Estimates, from a fitted model

Columns: ML-estimated work function [electron volts]; ML-estimated mean atomic volume [Å³/atom]; ML-estimated fusion temperature [kelvins]; ML-estimated H_V [GPa]
La0.8Ba0.2Al6: 3.63 20.4 1350 4.2
MnSe₃Ti: 5.05 21.1 1273 2.4
I4/mmm Co1.4Ge2Pr0.6Sr: 3.11 20.6 1476 4.3
Fe0.4Mg0.6As2O4: 4.86 14.09 980 3.8
Ca₃GaO: 2.96 22.1 1478 4.5
NaTe₄O₈: 5.15 15.52 945 3.6
Na₆NiSb₂Se₉: 4.54 25.4 813 1.3
ZrBeN2: 4.05 10.25 2472 19